Estimates for ideal, clean interfaces

Q: What does estimated r2SCAN+rVV10 give for Cmcm TiSi2(021) on I4/mmm Y2BiO2(101)?
A: The work of separation is 1.42 J/m².